Note: every value here is a machine-learned estimate of the named method's result; none was calculated or measured. Some random noise has been added.

The surrogate DFT (r2SCAN) prediction for the interface segregation energy of the As-on-Si substitution at the interface of Ti on SiGe(100) (remark: an idealized interface) is about -2.01 eV.
Method: surrogate DFT (r2SCAN); property: segregation energy (energy change on moving the dopant from inside the semiconductor to its most stable interface site); structure: the O_i defect located at the Ge(111)/Nb3Ge boundary (remark: an idealized interface); value: -1.17 eV.
Checked the surrogate DFT (r2SCAN) interface segregation energy (lowest-energy interface site minus semiconductor bulk site) for Se on a host lattice site at the Si(100) face beneath a layer of Pd2As (relaxed from COD 9012381) (remark: an idealized interface) and got about -1.54 eV.
Result for the H interstitial placed at the Ni2Ge-on-Ge(110) interface (remark: an idealized interface), surrogate DFT (r2SCAN) level, segregation energy: -0.97 eV.
The surrogate DFT (r2SCAN) value of the dopant segregation energy (best interface site relative to the semiconductor interior, negative if the interface is preferred) for interstitial Zn at an interface site in the NbSi2/SiGe(100) stack (remark: an idealized interface) is -2.1 eV.
We report the surrogate DFT (r2SCAN) interfacial segregation energy (energy at the preferred interface site, taking the semiconductor interior as zero) for interstitial Pd placed at the La0.6Sc0.4O1.5-on-SiGe(100) interface (remark: an idealized interface; a learned potential made the glass) as -0.4 eV.
In the surrogate DFT (r2SCAN) description of an interstitial Li atom at the HfB2 (AlB2 type)/Si(100) interface (remark: an idealized interface), the interface segregation energy is about -0.86 eV.
Entry for an interface between V3Ge (relaxed from COD 1538974) and Si(100) containing substitutional Bi on the Si site (remark: an idealized interface): surrogate DFT (r2SCAN) interface segregation energy = -0.91 eV.
The predicted segregation energy for substitutional Be at the buried interface of ErS-covered SiGe(110) (remark: an idealized interface), using surrogate DFT (r2SCAN), is -0.9 eV.
In surrogate DFT (r2SCAN), the interfacial segregation energy (energy at the preferred interface site, taking the semiconductor interior as zero) associated with the TiGe2 (C54)/Si(111) heterointerface hosting an interstitial C atom (remark: an idealized interface) is -1.8 eV.
For As on the Si sublattice in the interfacial region of PdGe/Si(111) (remark: an idealized interface), the surrogate DFT (r2SCAN) minimum segregation energy (interface minus semiconductor interior, at the most favourable site) is -0.84 eV.
With surrogate DFT (r2SCAN), the segregation energy (dopant energy at the best interface site minus that inside the semiconductor) for Si occupying one Ge site at the Ge(111) face beneath a layer of C49-TiSi2 (remark: an idealized interface) is about 0.1 eV.
Going by surrogate DFT (r2SCAN), the segregation energy (best interface site versus semiconductor bulk, negative values favour pile-up) for interstitial Co at the Si(110) face beneath a layer of PdGa (remark: an idealized interface) should be about -1.9 eV.
For P on a host lattice site at the boundary between Si(110) and a film of PdGa5 (remark: an idealized interface), the surrogate DFT (r2SCAN) segregation energy per dopant atom is -1.1 eV.
In this work, the solute segregation energy (energy with the dopant at its preferred interface site less that with it in the semiconductor) for P substituting for Si at the plane of contact between Ca and SiGe(100) (remark: an idealized interface) at the surrogate DFT (r2SCAN) level is -0.3 eV.
For Te on the Ge sublattice at the Ge(100) face beneath a layer of AlLaO3 (remark: an idealized interface; a learned potential made the glass), the best-site segregation energy at the surrogate DFT (r2SCAN) level of theory is -1.1 eV.
